Machine-learning estimates, not calculations

estimated r²SCAN+rVV10 run on Ni₃C(011̄2) (R3̄c) on a HfB₁₂(111) (Fm3̄m) substrate finished: work of separation = 5.1 J/m²